Estimates, from a fitted model

compound | ML-estimated bulk modulus [GPa]
Sr(FeTe3)4 = 54
Zn0.96Fe0.04Se = 64
F2 = 4.01
ZnSi3O7 = 114
YbIn2 (No. 194) = 51
GePt3 = 229
LuAg2I5 (No. 166) = 16.4
Mg0.8Mn0.2O2H2 = 52
Cr6Br7 = 23.2
Hf(MoS4)2 = 26.8
NdNi1.4Si0.6 = 96
Sb7Cl3 (No. 229) = 28.2
Sr2NiO2Cu2P2 = 83
Nb0.21Mo0.79B2 (No. 191) = 280
HfScZrN = 132
Tl2CO3 = 26.3
BaBrCl = 31.6
Dy4S3N2 = 80
Y3Si5Sb9O = 56
Dy2Se3 = 71
KNa2B3H12 = 17.4
Na3CoF6 = 46.9
CrAsO4 = 93
DySSe = 75